Machine-learning estimates, not calculations

With estimated HSE06, we obtain for Ge migration by the interstitial mechanism in ZnTe [F-43m] (zinc-blende, charge 0) a migration barrier of 0.6 eV.